At the ML-r²SCAN+rVV10 level, the (010) surface of ReHgPb2Cl14 [Pbam] shows a surface energy σ of 0.1 J m-2.